Rough figures, taken from calculations and perturbed at random

monoclinic HfO2 in P21/c, Al on Hf's site next to a vacancy of O by approximate HSE06 (remark: at or just beyond a band edge in HSE06) => charge-state transition level (3-/2-) referenced to the VBM 5.92 eV